Rough figures, taken from calculations and perturbed at random

Task: estimate the approximate HSE06 result for substitutional sulfur on the oxygen sublattice paired with interstitial fluorine in monoclinic HfO2 (P21/c) (remark: S_O–F_i can rearrange into a lower defect; F_i can rearrange into a lower defect).
Answer: charge-conserving binding energy for S_O(0) + F_i(-1) → S_O–F_i(-1) 0.68 eV

Task: estimate the approximate HSE06 result for Si on Al's site next to interstitial O in α-Al2O3.
Answer: binding energy (positive if they attract) (Si_Al(+1) + O_i(-2) → Si_Al–O_i(-1)) 0.67 eV

Q: What does approximate HSE06 give for the nearest-neighbour pair of the La_Hf substitutional defect and Y at a site normally held by Hf in HfZrO4 (Pc) (an ordered alloy) (remark: the host may rearrange around La_Hf–Y_Hf(+1))?
A: The transition level for +1/0 relative to the VBM is 0.18 eV.

Task: estimate the approximate HSE06 result for a nearest-neighbor pair of a Cl_C substitution and substitutional B on the C sublattice in 4H-SiC.
Answer: binding energy (positive if they attract) (B_C(-1) + Cl_C(+1) → B_C–Cl_C(0)) 1.16 eV